Output of a DFT surrogate for known or invented materials (not simulated directly).

ML-r2SCAN meta-GGA run on ScLi3GeN in No. 191 finished: rms band velocity at the Fermi level = 6.16 ×10⁵ m/s
ML-r2SCAN meta-GGA run on Ca6Mg5Au in Immm finished: rms band velocity at the Fermi level = 5.71 ×10⁵ m/s
ML-r2SCAN meta-GGA run on ZrCu4Al8 in No. 139 finished: rms band velocity at the Fermi level = 5.57 ×10⁵ m/s
ML-r2SCAN meta-GGA run on Ni2O2F3 in No. 15 finished: rms band velocity at the Fermi level = 1.60 ×10⁵ m/s
ML-r2SCAN meta-GGA run on Pt2SnTe in No. 59 finished: rms band velocity at the Fermi level = 7.23 ×10⁵ m/s
ML-r2SCAN meta-GGA run on VZrRuPt in No. 216 finished: rms band velocity at the Fermi level = 3.43 ×10⁵ m/s
ML-r2SCAN meta-GGA run on IZrNb2N4 in P2/m finished: rms band velocity at the Fermi level = 4.26 ×10⁵ m/s
ML-r2SCAN meta-GGA run on LaMgZnPa in No. 216 finished: rms band velocity at the Fermi level = 2.72 ×10⁵ m/s
ML-r2SCAN meta-GGA run on LaTiRuSi2 in No. 119 finished: rms band velocity at the Fermi level = 3.29 ×10⁵ m/s
ML-r2SCAN meta-GGA run on Ba2Ni2Si3 in No. 12 finished: rms band velocity at the Fermi level = 4.15 ×10⁵ m/s
ML-r2SCAN meta-GGA run on CsRb7Au2O in Pm finished: rms band velocity at the Fermi level = 3.19 ×10⁵ m/s
ML-r2SCAN meta-GGA run on Pd3AgZn12 in No. 123 finished: rms band velocity at the Fermi level = 11.8 ×10⁵ m/s
ML-r2SCAN meta-GGA run on Co2Pd4Sn3Ge in No. 115 finished: rms band velocity at the Fermi level = 4.80 ×10⁵ m/s
ML-r2SCAN meta-GGA run on Y2Rh3Al in P-3m1 finished: rms band velocity at the Fermi level = 4.79 ×10⁵ m/s
ML-r2SCAN meta-GGA run on Sr2Al4CuNi in Cmcm finished: rms band velocity at the Fermi level = 5.45 ×10⁵ m/s
ML-r2SCAN meta-GGA run on Hf5Ga6 in Cmmm finished: rms band velocity at the Fermi level = 4.82 ×10⁵ m/s